formula	space group	theory	result
HfMn2Pt9	P4/mmm	ML-r²SCAN	plasma frequency 4.39 eV
Sr2AuIn	P21/m	ML-r²SCAN	plasma frequency 2.93 eV
hexagonal AlZn3Hf2	P63/mmc, No. 194	ML-r²SCAN	plasma frequency 3.59 eV
orthorhombic Ga3Al4Nb8Ta	Pmma, No. 51	ML-r²SCAN	plasma frequency 3.16 eV
NiAl2H	Pnma	ML-r²SCAN	plasma frequency 4.54 eV
rhombohedral Cr7Nb6	R-3m, No. 166	ML-r²SCAN	plasma frequency 2.62 eV
tetragonal RhV6Hf	P4/mmm, No. 123	ML-r²SCAN	plasma frequency 3.93 eV
hexagonal MgPdBa	P-6m2, No. 187	ML-r²SCAN	plasma frequency 3.88 eV
tetragonal Ni2ScSi2	I4/mmm, No. 139	ML-r²SCAN	plasma energy in r2SCAN 5.02 eV
cubic Rh31Hf	Pm-3m, No. 221	ML-r²SCAN	plasma frequency 7.02 eV
trigonal Te3MoIr4Pd4O24	P-31c, No. 163	ML-r2SCAN+U	plasma frequency 1.21 eV
trigonal In3Zr6Mg3ClF2	P-3m1, No. 164	ML-r²SCAN	plasma frequency 2.43 eV
rhombohedral TiNiTe3	R-3, No. 148	ML-r2SCAN, from the Fermi surface	mean plasma frequency 1.45 eV
tetragonal Pd15Mn4Mg	P4/mmm, No. 123	ML-r²SCAN	plasma frequency 4.46 eV
monoclinic Ti2PdSe6	C2/m, No. 12	ML-r2SCAN+rVV10	plasma frequency 1.48 eV
AuNiPd	I4mm	ML-r²SCAN	plasma frequency 5.99 eV